Rough figures, taken from calculations and perturbed at random.

For reference, the approximate r2SCAN meta-GGA migration barrier ΔE<sub>m</sub> in all three dimensions (upper limit) for Al migration by the interstitial mechanism in La2O3 (P-3m1, hexagonal, charge +3) (remark: The lowest form distorts the whole of the smaller supercell, so paths through it had only the larger one's lighter search; The lowest form's or the saddle's largest moves, in the smaller cell and then in HSE06, add up to over 0.8 Å, so HSE06's value is less sure) is 2.48 eV.
For the barrier height for electrons going from BAs to Ba<sub>2</sub>SnO<sub>4</sub> for tetragonal Ba<sub>2</sub>SnO<sub>4</sub> (001) on cubic BAs (100), the approximate r²SCAN+rVV10 with HSE06 band edges value is about -1.57 eV.
Question: For hexagonal Pt<sub>2</sub>B (0001) on top of SnSe (010) (Cmcm) (remark: this method failed a lab check: a barrier's change between two metals on one substrate), what is the Schottky barrier Φ<sub>p</sub> in approximate r²SCAN+rVV10 with HSE06 band edges? Answer: 0.51 eV.
Next is Ge on (001)-oriented Si<sub>0.25</sub>Ge<sub>0.75</sub> with Al occupying Ge or Si lattice sites at the interface (1.59·10¹⁴ at./cm²) (remark: the alloy is an ordered stand-in), where approximate r2SCAN meta-GGA puts the bulk-to-interface segregation energy ΔE<sub>seg</sub> (Si<sub>0.25</sub>Ge<sub>0.75</sub> bulk reference) at about -0.15 eV.
The value we adopt for the approximate HSE06 hybrid DFT charge-state transition level (-/2-) under the CBM of a Se–vacancy defect pair (Se<sub>S</sub>–Vac<sub>S</sub>) in 2H-MoS<sub>2</sub> (P6<sub>3</sub>/mmc) (remark: Se_S–v_S(-1) has its parts in two layers; at or just beyond a band edge in HSE06) is 0.4 eV.
This section concerns Sc incorporated on Al or Ga sites at the AlAs/GaAs(001) heterojunction interface (0.78·10¹⁴ at./cm²), whose bulk-to-interface segregation energy ΔE<sub>seg</sub> (AlAs bulk reference) in approximate r2SCAN meta-GGA is about 0.00 eV.
If you need the pair binding energy (H<sub>i</sub><sup>-</sup> + O<sub>i</sub><sup>2-</sup> → (H<sub>i</sub>–O<sub>i</sub>)<sup>3-</sup>, positive means attraction) for interstitial H next to interstitial O in hexagonal La2O3 (P-3m1) (remark: the host may rearrange around H_i–O_i(-3); H_i–O_i(-3) may not be converged), approximate r2SCAN meta-GGA gives about 0.68 eV.
The short answer is that the approximate r2SCAN meta-GGA pair binding energy (N<sub>O</sub><sup>-</sup> + Vac<sub>O</sub><sup>0</sup> → (N<sub>O</sub>–Vac<sub>O</sub>)<sup>-</sup>, positive means attraction) for a N–vacancy defect pair (N<sub>O</sub>–Vac<sub>O</sub>) in monoclinic InGaZnO<sub>4</sub> (P2/m, alloy with ordered site occupancy) is about 0.25 eV.
If approximate r²SCAN+rVV10 is used for I4/mmm Rb2CaH4(001) on P4/nmm PbClF(001), the resulting W<sub>sep</sub> is 0.1 J/m2.
Method: approximate r²SCAN (VASP, relaxed); property: energy of segregation from the bulk; structure: Se substituting for Si in atomic plane 5 of the interface between amorphous Ti<sub>0.50</sub>(Si,Ge)0.50 and Si<sub>0.5</sub>Ge<sub>0.5</sub> (site 1, coordinated by 2 Ge and 2 Si, sample 2); value: about -0.3 eV.
Using approximate r2SCAN meta-GGA, we find that the segregation energy relative to bulk germanium for Se in place of Ge or Si at the interface of Ge on Si(001) (1.69×10¹⁴ per cm²) is -0.02 eV.
Entry for Ta interstitial migration in zincblende AlAs (doubly positive, unpaired electrons: 3) (remark: If the spin changes on the way, to 1 unpaired electrons, the barrier in r2SCAN could be as low as 2.27 eV; If the spin changes on the way, to 1 unpaired electrons, the barrier in HSE06 could be as low as 2.34 eV): approximate r2SCAN meta-GGA three-dimensional migration energy = about 2.74 eV.
In the case of the WS<sub>2</sub>/PtTe<sub>2</sub> vdW heterojunction (remark: this method failed a lab check: barrier for holes), the barrier height for holes going from PtTe<sub>2</sub> to WS<sub>2</sub> from approximate r²SCAN+rVV10 with HSE06 band edges is 1.45 eV.
